Machine-learning estimates, not calculations

Au(001)/MoN(10−11)
functional: surrogate r²SCAN+rVV10
remark: this method has passed no lab check, and failed one on pairs that react
work of separation: 2.55 J/m²